# Output of a DFT surrogate (not simulated directly)

face-centered cubic Pt(111)/orthorhombic GeAsSe(001) interface by ML-r²SCAN+rVV10 with HSE06 band edges (remark: this method failed a lab check) => n-type barrier height 1.07 eV
AlSb/AlₓGa₁₋ₓN (x = 0.875) on a (0001) Al₀.₉₃₇₅Ga₀.₀₆₂₅N substrate by ML-HSE06 with spin–orbit coupling (remark: this method failed a lab check) => band offset VBM(first layer) − VBM(second layer) 2.50 eV
amorphous SiO₂/HfO₂ with a dipole layer of Cu oxide (10.9×10¹⁴ cations/cm²) by ML-r²SCAN (remark: a learned potential made the glass; this method failed a lab check; the HfO2 is largely crystalline) => gate threshold voltage shift -0.500 V
ordered In₀.₅Al₀.₅P (R3m, No. 160), phosphorus interstitial, growth conditions most conducive to defect formation by ML-r²SCAN+rVV10 with HSE06 band edges (remark: further charges may be stable) => defect formation energy at mid-gap 2.89 eV
Cr₄GaAgS₈ (F-43m, No. 216) by ML-r²SCAN+D4 => predicted band gap 0.98 eV
CaMgC₂O₆ (R-3, No. 148), sodium substitutional on calcium, growth conditions most conducive to defect formation by ML-r²SCAN with HSE06 band edges (remark: further charges may be stable) => defect formation energy at mid-gap -0.71 eV
Ba6LaAl(BO3)6 (P-3m1) by ML-HSE => predicted band gap 6.24 eV
tetragonal CoPt(001)/orthorhombic AgCuS(010) interface by ML-r²SCAN+rVV10 with HSE06 band edges (remark: this method failed a lab check) => n-type barrier height 0.50 eV
cubic Laves phase YRh₂(111) covered by cubic HfN(100) by ML-r²SCAN+rVV10 (remark: this method failed a lab check) => ideal work of separation (W_sep) 2.95 J/m2
amorphous Be₀.₆Hf₀.₄O₁.₄/4H-SiC by ML-r²SCAN with hybrid band edges (remark: a learned potential made the glass; this method failed a lab check) => band offset CBM(insulator) − CBM(semiconductor) 1.33 eV
cubic SiGe(110) covered by palmierite-type Ba₃V₂O₈(01-12) by ML-r²SCAN+rVV10 (remark: this method failed a lab check) => ideal work of separation (W_sep) 1.11 J/m2
a-Al₀.₄₁Si₀.₄Sc₀.₁₉O₀.₉₂N₀.₅₂ by ML-r²SCAN (remark: a learned potential made the glass) => static dielectric constant 10.0
a-In₂O₃–Al₂O₃–Ga₂O₃ (47 mol% In₂O₃, 41 mol% Al₂O₃, 12 mol% Ga₂O₃) by ML-r²SCAN with HSE06's shift (remark: a learned potential made the glass; this method failed a lab check) => predicted optical band gap (Tauc) 3.00 eV
In₁₅Rh₇Ti₈ (Imm2, No. 44) by ML-r²SCAN => shear modulus 51 GPa
trigonal Ag₂BaS₂(0001) covered by orthorhombic perovskite YScO₃(001) by ML-r²SCAN+rVV10 (remark: this method failed a lab check) => ideal work of separation (W_sep) 0.79 J/m2
Sr₄Si₃Te₁₄Au₈(1 0 1) surface (I222, No. 23), from the bulk band edges by ML-HSE => IP 5.15 eV
ZrRbO₃ (Pm-3m, No. 221), diffusion of interstitial rubidium, ion charge: 2, path: the easiest by ML-r²SCAN on a learned potential's paths => migration energy 0.38 eV
PdRb₃F₆ (P2₁/c, No. 14) by ML-HSE => clamped-ion dielectric permittivity ε(∞) 2.21
monolayer WS2 on Cr(110) by ML-r²SCAN+rVV10 => work of separation without relaxation 1.73 J/m2
a-Si₀.₆₇Al₀.₃₃O₀.₇N₀.₇₆ by ML-r²SCAN with HSE06's shift (remark: a learned potential made the glass; this method failed a lab check) => predicted optical band gap (Tauc) 5.12 eV
PbZrₓTi₁₋ₓO₃ (x = 0.5)/LaInO₃ on a (001) Sr₀.₅Pb₀.₅HfO₃ substrate by an ML model of a dielectric-dependent hybrid with spin–orbit coupling (remark: this method failed a lab check) => band offset VBM(first layer) − VBM(second layer) 0.79 eV
BaHf0.75Ti0.25O3/BaTiO3 on BaTiO3(001) by an ML model of a dielectric-dependent hybrid with spin–orbit coupling (remark: this method failed a lab check) => band offset CBM(second layer) − CBM(first layer) -0.78 eV
YO₂H₂F (P2₁/m, No. 11) by ML-HSE => predicted band gap 6.67 eV
Cs₉P₃Se₄S₈ (R-3m, No. 166) by ML-r²SCAN (remark: without LO-TO splitting) => highest Γ-point phonon frequency 565 cm⁻¹